Surrogate-model predictions

tetragonal FePt (101)/tetragonal Cu2HgGeS4 (001) by estimated r2SCAN+rVV10 (remark: this method failed a lab check: work of separation) → work per unit area to separate the interface into two free surfaces 1.72 J/m2
monoclinic HfSe3 (101)/orthorhombic CdP2 (100) by estimated r2SCAN+rVV10 → work per unit area to separate the interface into two free surfaces 0.42 J/m2
trigonal SrSb2O6 (10-12)/orthorhombic ZrO2 (100) by estimated r2SCAN+rVV10 → work per unit area to separate the interface into two free surfaces 1.61 J/m2
I4/mcm CoSn2(110) on R-3m Ti8C5(0001) by estimated r2SCAN+rVV10 → work per unit area to separate the interface into two free surfaces 3.49 J/m2
tetragonal CuInSe2 (110)/cubic NaCl (110) by estimated r2SCAN+rVV10 → work per unit area to separate the interface into two free surfaces 0.57 J/m2
cubic YAg (100)/orthorhombic BaBr2 (100) by estimated r2SCAN+rVV10 (remark: this method failed a lab check: work of separation) → work per unit area to separate the interface into two free surfaces 0.69 J/m2
hexagonal BaAg5 (0001)/W (110) (Im-3m) by estimated r2SCAN+rVV10 → work per unit area to separate the interface into two free surfaces 2.91 J/m2
cubic LaMg (111)/hexagonal BaAg5 (0001) by estimated r2SCAN+rVV10 → work per unit area to separate the interface into two free surfaces 2.27 J/m2
cubic Pt (111)/monoclinic Cu2SiS3 (010) by estimated r2SCAN+rVV10 (remark: this method failed a lab check: work of separation) → work per unit area to separate the interface into two free surfaces 2.13 J/m2
trigonal GeO2 (01-11)/cubic Ca3SnO (110) by estimated r2SCAN+rVV10 → work per unit area to separate the interface into two free surfaces 2.98 J/m2
C2/c CaGa4O7(100) on P21 Te2O5(001) by estimated r2SCAN+rVV10 → work per unit area to separate the interface into two free surfaces 1.11 J/m2
SiO2 (001) (α-cristobalite type)–Au (111) interface by estimated r2SCAN+rVV10 (remark: this method failed a lab check: a work of adhesion's change between two substrates) → reversible work per unit area to separate the interface into two free surfaces 0.98 J/m2
Im-3m Li(110) on Pnma Ru2Si(100) by estimated r2SCAN+rVV10 → work per unit area to separate the interface into two free surfaces 2.84 J/m2
tetragonal Y2BiO2 (103)/tetragonal ZrSiS (001) by estimated r2SCAN+rVV10 → work per unit area to separate the interface into two free surfaces 0.76 J/m2
tetragonal NbPd3 (101)/cubic ZnSe (110) by estimated r2SCAN+rVV10 (remark: this method failed a lab check: work of separation) → work per unit area to separate the interface into two free surfaces 1.88 J/m2
C2/m TaTe2(20-1) on Pm-3m FeNi3(110) by estimated r2SCAN+rVV10 → work per unit area to separate the interface into two free surfaces 1.56 J/m2